Rough figures, taken from calculations and perturbed at random.

Approximate PBE0 transition level (2−/4−) above Ev for an O–O defect pair (O_i–O_i) in indium gallium zinc oxide (P2/m, #10, compositionally ordered alloy) (remark: O_i–O_i(-4) may not be converged; at or just beyond a band edge in HSE06): 3.45 eV.
The impurity-vacancy binding energy (positive for attraction) obtained with approximate r2SCAN meta-GGA for Ni-vacancy-assisted migration of Ni-site Pt in nickel is about 0.1 eV.
If you need the metastable double acceptor level (−/2−) below Ec for a Sn–F defect pair (Sn_Hf–F_i) in baddeleyite-type hafnium dioxide (remark: Sn_Hf–F_i can rearrange into a lower defect), approximate HSE06 hybrid DFT gives about 0.46 eV.
For the P dopant occupying Si site 3 in plane 1 of an amorphous Ti0.50Si0.50 contact to Si (6 Ti and 2 Si nearest neighbors, sample 11), the segregation energy E_seg from the bulk expected from approximate r2SCAN (VASP, relaxed, k points: 4) is -1.04 eV.
For a system consisting of CdPSe3 on PtSe2 (remark: this method failed a lab check: barrier for holes), the approximate r2SCAN+rVV10 with HSE06 band edges ΔEv (PtSe2 relative to CdPSe3) is about 0.41 eV.
The predicted work of separation W_sep without relaxation for a Nb3Tl/SiO2 gate stack (remark: a learned potential made the glass), using approximate r2SCAN meta-GGA, is about 0.6 J/m^2.
Method: approximate HSE06 hybrid DFT; property: energy of the Ga-site substitutional defect in the first atomic layer on the Al0.5Ga0.5As side, relative to the primary interface site; structure: substitutional Sc on the Al or Ga site at the Al0.5Ga0.5As/GaAs(001) heterointerface (areal density 1.56 × 10¹⁴ cm⁻²); value: about 0.04 eV.
For a system consisting of Be migration by the interstitial mechanism in Si2N2O (Cmc21, orthorhombic, charge +2), the approximate r2SCAN meta-GGA upper bound on the migration barrier in the (1 0 0) plane is 1.8 eV.
Note that the approximate HSE06 hybrid DFT E_bind for Fermi level at the host's own trapped hole's level (positive means attraction) for an Al–Na defect pair (Al_Ti–Na_Sr) in tetragonal strontium titanium oxide (I4/mcm, #140) (remark: sensitive to the host's soft mode; the perfect host can distort, which the reference lacks; the host may rearrange around Al_Ti–Na_Sr(0)) is about 0.48 eV.
Evaluating the migration barrier for 3D percolation for Au hopping between interstitial positions in orthorhombic yttrium trifluoride (3+ charge state) with approximate HSE06 hybrid DFT gives 2.18 eV.
What does approximate r2SCAN meta-GGA give for the vacancy formation energy E_f of Re migration by the vacancy mechanism in Rh (Fm-3m, fcc, on Rh's site, paired with a vacancy of Rh)? about 1.44 eV.
For Al for Si in plane 1 (site 5, with 2 Ti and 3 Si as neighbours) at a contact of amorphous Ti0.50Si0.50 on Si, wide sample 9, the approximate r2SCAN (VASP, unrelaxed) electron barrier height shift is about 0.1 eV.
[approximate dielectric-dependent hybrid+SOC] The ΔEv (β-Ga2O3 relative to β-Al0.25Ga1.75O3) for the interface of β-Ga2O3 with β-(AlxGa1−x)2O3 (x = 0.125), coherently strained to (001)-oriented β-Al0.75Ga1.25O3 (remark: this method failed a lab check: barrier for holes) is -0.1 eV.
